Estimated by a model fitted to DFT

formula, case, theory, result
baddeleyite-type HfO2, "Sn atom occupying a Hf site paired with an extra, interstitial H atom", estimated HSE06, binding energy for all-neutral constituents 1.13 eV
θ-Al2O3, vacancy-assisted Se on O sites (with V_O) [0], ML-estimated r2SCAN, migration barrier 4.16 eV
4H-SiC, Be_C-Ni_i pair, estimated HSE06, binding energy with the Fermi level at the valence band's top 1.63 eV